Compound & Space group & System & Theory & Remark & Result \\
\hline
Au2SrGeSe3S & P1, no. 1 & - & ML-r2SCAN and r2SCAN+rVV10 & - & static ε_r 13.7 \\
YNbO4 (yttrium niobate) & C2/c, no. 15 & Nb_Y + Y_Nb antisite pair, charge: 0 & ML-r2SCAN meta-GGA & - & total energy change on exchanging the positions of two nearby atoms 2.67 eV \\
AlZn2AgO4 & I-42m, no. 121 & - & ML-r2SCAN meta-GGA & - & direction-averaged phonon thermal conductivity of the isotopically pure crystal at room temperature from the Boltzmann transport equation with r2SCAN 4.4 W/(m·K) \\
BaSe3 (barium triselenide) & P-421m, no. 113 & arsenic dopant on a selenium site, at the chemical potential limit most favorable to the defect & ML-r2SCAN+rVV10 with HSE06 band edges & further charges may be stable & formation energy ΔE_f with the Fermi level at the center of the bandgap 0.84 eV \\
amorphous Al0.61Ga0.29W0.1O1.65 & - & - & ML-r2SCAN+rVV10 & a learned potential made the glass & mass per unit volume 4.34 g/cm3 \\
amorphous Si0.52Hf0.25La0.23OxNy (N/(N+O) = 0.29) & - & - & ML-r2SCAN with HSE06's shift & a learned potential made the glass; this method failed a lab check & estimated optical band gap E_g from the Tauc plot 4.43 eV \\
Pd7CaAs2 & R-3, no. 148 & - & ML-r2SCAN, quasi-harmonic to first order & - & direction-averaged linear expansion coefficient α_L(300 K) computed with the r2SCAN functional 14.0 ppm/K \\
AlFeCaSrO5 & P212121, no. 19 & - & ML-r2SCAN meta-GGA & - & hole mass 1.88 m₀ \\
single-layer PtTe2 contacted by Ru(10-10) & - & - & ML-r2SCAN+rVV10 & - & unrelaxed W_sep 2.34 J m⁻² \\
In2Ti3Ca & P4/mmm, no. 123 & - & ML-DFT (PBEsol) & - & estimated band gap E_g 0.00 eV \\
NiAl(110)/sinoite-type Si2N2O(110) interface & - & - & ML-r2SCAN+rVV10 with HSE06 band edges & - & E_c − E_F at the interface 4.05 eV \\
AuPtCa & C2/m, no. 12 & - & ML-r2SCAN meta-GGA & - & estimated band gap E_g 0.00 eV \\
Zn16Mg21TbCa3 & Pbam, no. 55 & - & ML-r2SCAN meta-GGA & 4f levels left out & estimated band gap E_g 0.00 eV \\
Cd7PdS8 & P-4, no. 81 & (101) facet & ML-r2SCAN meta-GGA & - & surface formation energy 0.52 J m⁻² \\
La2Ge5Ir6Pd3Pt & C2/m, no. 12 & - & ML-r2SCAN meta-GGA & - & modulus of rigidity 73 GPa \\
Re2Se3Te & P-1 & - & ML-r2SCAN+rVV10 & - & modulus of rigidity 31.2 GPa \\